formula & symmetry & method & static k value \\
\hline
BrCdIO$_2$Pb$_2$ & Cm & ML-r²SCAN and r²SCAN+rVV10 & 19 \\
Sr3Ca2MgMn6O12 & R3m & ML-r²SCANh & 17 \\
barium dititanate & Pmmn & ML-r²SCANh & 19 \\
B$_7$Cr$_3$IS$_{13}$ & F-43c & ML-r²SCAN+U and HSE06 & 9 \\
F$_4$GaNa & Cmmm & ML-r²SCAN+U and HSE06 & 5.6 \\
SbNOF6 & P1 & ML-r²SCAN and r²SCAN+rVV10 & 4.8 \\
chalcopyrite lithium aluminum telluride & - & ML-r²SCAN and r²SCAN+rVV10 & 8 \\
MgHg2Te3O12 & P42/mmc & ML-r²SCAN+U and HSE06 & 12 \\
Ag$_2$Au$_3$CuS$_{12}$Sc$_6$ & Pmc2$_1$ & ML-r²SCANh & 16 \\
AlO$_3$V & R3c & ML-r²SCAN and PBEsol+U & 16 \\
AsBrO$_4$Te & Pmn2$_1$ & ML-r2SCAN & 15 \\
BaNiSeSO8 & Pbcm & ML-r2SCAN & 8 \\
Mn$_3$O$_6$Sr & Cc & ML-r²SCAN+U and HSE06 & 13 \\
BaPd$_2$Se$_3$ & P2$_1$2$_1$2$_1$ & ML-r2SCAN & 19 \\
CoAlF6 (cobalt aluminum fluoride) & No. 2 & ML-r²SCAN+U and HSE06 & 6.3 \\
BaYLaO4 & Pca21 & ML-HSE06 & 24 \\
SrY2S4 & Pnma & ML-HSE06 & 15 \\
CaMnTi2O6 & Pnnm & ML-r²SCAN+U and HSE06 & 50 \\
aluminum orthoborate & Cc & ML-r2SCAN & 5.7 \\
Ni$_7$O$_{21}$Sr$_9$ & R-3c & ML-r²SCAN+U and HSE06 & 15 \\
Cu4HfSe4 & I-42m & ML-r²SCAN and r²SCAN+rVV10 & 9 \\
magnesium indium sulfide & P2/c & ML-r²SCAN and HSE06 & 13 \\
Al$_2$O$_{14}$SmTa$_2$Y$_3$ & P-1 & ML-r²SCAN+U, with HSE06's ε∞ & 25 \\
CuLuSe$_3$Sr & Cmcm & ML-r²SCAN+rVV10 & 15 \\